{"compound": "Y2SrPO2N3", "space_group": "No. 42", "system": "interstitial P, in the growth environment that most promotes this defect", "method": "ML-r²SCAN with HSE06 band edges", "remark": "further charges may be stable", "ΔH_f (E_F = E_VBM + E_g/2) [eV]": 5.87}
{"compound": "GeNb2O6", "space_group": "C2/c", "system": "W on Nb's site", "method": "an ML model of the study of a defect (r²SCAN, against HSE06's band edges, with one trapped carrier's self-interaction removed)", "remark": "further charges may be stable", "mid-gap defect formation energy in the most favourable chemical-potential limit [eV]": -0.67}
{"compound": "Pd2RaS4", "space_group": "No. 11", "system": "S-on-Ra antisite defect, in the growth environment that most promotes this defect", "method": "ML-r²SCAN+rVV10 with HSE06 band edges", "remark": "further charges may be stable", "ΔH_f (E_F = E_VBM + E_g/2) [eV]": 1.81}
{"compound": "AlMg2AgS4", "space_group": "No. 121", "system": "vacant Ag site, in the growth environment that most promotes this defect", "method": "ML-r²SCAN+rVV10 with HSE06 band edges", "remark": "further charges may be stable", "ΔH_f (E_F = E_VBM + E_g/2) [eV]": 0.30}
{"compound": "WYN3", "space_group": "No. 15", "system": "O incorporated on the N sublattice", "method": "an ML model of the study of a defect (r²SCAN, against HSE06's band edges)", "remark": "further charges may be stable", "mid-gap defect formation energy in the most favourable chemical-potential limit [eV]": 0.18}
{"compound": "Al2MgSiN4", "space_group": "No. 121", "system": "S in an interstitial position", "method": "an ML model of the study of a defect (r²SCAN, against HSE06's band edges)", "remark": "further charges may be stable", "mid-gap defect formation energy in the most favourable chemical-potential limit [eV]": 6.82}
{"compound": "Cd2GeSiP4", "space_group": "I-4", "system": "interstitial H, in the growth that favours it most", "method": "ML-r²SCAN with HSE06 band edges", "remark": "further charges may be stable", "ΔH_f (E_F = E_VBM + E_g/2) [eV]": 1.58}
{"compound": "ordered Zr0.75Ti0.25SnO3", "space_group": "No. 1", "system": "Cl incorporated on the O sublattice", "method": "an ML model of the study of a defect (r²SCAN+rVV10, against HSE06's band edges, with one trapped carrier's self-interaction removed)", "remark": "further charges may be stable", "mid-gap defect formation energy in the most favourable chemical-potential limit [eV]": 1.39}
{"compound": "CsF", "space_group": "P63/mmc", "system": "O on F's site, in the growth that favours it most", "method": "ML-r²SCAN with HSE06 band edges", "remark": "further charges may be stable", "ΔH_f (E_F = E_VBM + E_g/2) [eV]": 1.07}
{"compound": "GeTa2O6", "space_group": "Cc", "system": "V on Ge's site, in the growth that favours it most", "method": "ML-r²SCAN with HSE06 band edges", "remark": "further charges may be stable", "ΔH_f (E_F = E_VBM + E_g/2) [eV]": 1.23}
{"compound": "RhInS3", "space_group": "No. 161", "system": "N incorporated on the S sublattice, in the growth environment that most promotes this defect", "method": "ML-r²SCAN+rVV10 with HSE06 band edges", "remark": "further charges may be stable", "ΔH_f (E_F = E_VBM + E_g/2) [eV]": 3.09}
{"compound": "VNpSrO6", "space_group": "No. 149", "system": "vacant Sr site, in the growth environment that most promotes this defect", "method": "ML-r²SCAN with HSE06 band edges", "remark": "further charges may be stable", "ΔH_f (E_F = E_VBM + E_g/2) [eV]": 2.30}
{"compound": "In2Mg2SeTe4", "space_group": "No. 164", "system": "H in an interstitial position", "method": "an ML model of the study of a defect (r²SCAN+rVV10, against HSE06's band edges)", "remark": "further charges may be stable", "mid-gap defect formation energy in the most favourable chemical-potential limit [eV]": 1.31}
{"compound": "V2Bi24O41", "space_group": "No. 16", "system": "Sb incorporated on the vanadium sublattice", "method": "an ML model of the study of a defect (r²SCAN, against HSE06's band edges, with one trapped carrier's self-interaction removed)", "remark": "further charges may be stable", "mid-gap defect formation energy in the most favourable chemical-potential limit [eV]": 0.56}
{"compound": "Na3Ca2SbS6", "space_group": "Cc", "system": "In on Ca's site, in the growth that favours it most", "method": "ML-r²SCAN+rVV10 with HSE06 band edges", "remark": "further charges may be stable", "ΔH_f (E_F = E_VBM + E_g/2) [eV]": 0.36}
{"compound": "BaSb2O6", "space_group": "No. 162", "system": "Mo incorporated on the Sb sublattice, in the growth environment that most promotes this defect", "method": "ML-r²SCAN with HSE06 band edges", "remark": "further charges may be stable", "ΔH_f (E_F = E_VBM + E_g/2) [eV]": 0.55}
{"compound": "Sc3GdO6", "space_group": "No. 7", "system": "vacant Gd site, in the growth environment that most promotes this defect", "method": "ML-r²SCAN with HSE06 band edges", "remark": "further charges may be stable", "ΔH_f (E_F = E_VBM + E_g/2) [eV]": 0.54}
{"compound": "ZnBa2Sb2", "space_group": "No. 72", "system": "Ca incorporated on the Ba sublattice, in the growth environment that most promotes this defect", "method": "ML-r²SCAN+rVV10 with HSE06 band edges", "remark": "further charges may be stable", "ΔH_f (E_F = E_VBM + E_g/2) [eV]": 0.27}
{"compound": "SiB2CP2", "space_group": "No. 36", "system": "H in an interstitial position", "method": "an ML model of the study of a defect (r²SCAN, against HSE06's band edges)", "remark": "further charges may be stable", "mid-gap defect formation energy in the most favourable chemical-potential limit [eV]": 2.49}
{"compound": "MoTe2", "space_group": "No. 187", "system": "Sb incorporated on the Mo sublattice, in the growth environment that most promotes this defect", "method": "ML-r²SCAN+rVV10 with HSE06 band edges", "remark": "further charges may be stable", "ΔH_f (E_F = E_VBM + E_g/2) [eV]": 2.32}
{"compound": "GeS", "space_group": "Pnma", "system": "Se on S's site, in the growth that favours it most", "method": "ML-r²SCAN+rVV10 with HSE06 band edges", "remark": "further charges may be stable", "ΔH_f (E_F = E_VBM + E_g/2) [eV]": 0.06}
{"compound": "Si", "space_group": "No. 227", "system": "Cu in an interstitial position, in the growth environment that most promotes this defect", "method": "ML-r²SCAN with HSE06 band edges", "remark": "further charges may be stable", "ΔH_f (E_F = E_VBM + E_g/2) [eV]": 1.44}
{"compound": "AlLuInSb3", "space_group": "No. 4", "system": "vacant Sb site, in the growth environment that most promotes this defect", "method": "ML-r²SCAN+rVV10 with HSE06 band edges", "remark": "further charges may be stable", "ΔH_f (E_F = E_VBM + E_g/2) [eV]": 1.97}
{"compound": "PbS", "space_group": "No. 225", "system": "Pb-on-S antisite defect, in the growth environment that most promotes this defect", "method": "ML-r²SCAN+rVV10 with HSE06 band edges", "remark": "further charges may be stable", "ΔH_f (E_F = E_VBM + E_g/2) [eV]": 2.08}
{"compound": "GaInO3", "space_group": "No. 194", "system": "Cl incorporated on the O sublattice, in the growth environment that most promotes this defect", "method": "ML-r²SCAN with HSE06 band edges", "remark": "further charges may be stable", "ΔH_f (E_F = E_VBM + E_g/2) [eV]": 0.85}
{"compound": "CsMgPuSe3", "space_group": "Fmm2", "system": "Mg on Pu's site, in the growth that favours it most", "method": "ML-r²SCAN+rVV10 with HSE06 band edges", "remark": "further charges may be stable", "ΔH_f (E_F = E_VBM + E_g/2) [eV]": 0.70}
{"compound": "Ga3LuO6", "space_group": "No. 148", "system": "Pb incorporated on the Ga sublattice", "method": "an ML model of the study of a defect (r²SCAN, against HSE06's band edges)", "remark": "further charges may be stable", "mid-gap defect formation energy in the most favourable chemical-potential limit [eV]": 1.53}
{"compound": "ZrHf2N4", "space_group": "No. 12", "system": "In incorporated on the Zr sublattice", "method": "an ML model of the study of a defect (r²SCAN, against HSE06's band edges)", "remark": "further charges may be stable", "mid-gap defect formation energy in the most favourable chemical-potential limit [eV]": 2.34}
{"compound": "ordered Ga0.25Al0.75N", "space_group": "No. 6", "system": "Ga-on-Al antisite defect, in the growth environment that most promotes this defect", "method": "ML-r²SCAN with HSE06 band edges", "remark": "further charges may be stable", "ΔH_f (E_F = E_VBM + E_g/2) [eV]": 0.05}
{"compound": "Pd3P2S8", "space_group": "No. 164", "system": "Gd incorporated on the Pd sublattice, in the growth environment that most promotes this defect", "method": "ML-r²SCAN+rVV10 with HSE06 band edges", "remark": "further charges may be stable", "ΔH_f (E_F = E_VBM + E_g/2) [eV]": 1.52}
{"compound": "MgCa2Li4Si2N6", "space_group": "No. 12", "system": "Cr incorporated on the Mg sublattice, in the growth environment that most promotes this defect", "method": "ML-r²SCAN with HSE06 band edges", "remark": "further charges may be stable", "ΔH_f (E_F = E_VBM + E_g/2) [eV]": 0.49}
{"compound": "Rh2FeS4", "space_group": "No. 227", "system": "Mg incorporated on the S sublattice, in the growth environment that most promotes this defect", "method": "ML-r²SCAN with HSE06 band edges", "remark": "further charges may be stable", "ΔH_f (E_F = E_VBM + E_g/2) [eV]": 2.64}